NiPd5Sc2B2 [No. 127] by ML-DFT-r2SCAN => E_form -0.6 eV atom⁻¹
CoPt6Sc2 [No. 164] by ML-DFT-r2SCAN => E_form -0.8 eV atom⁻¹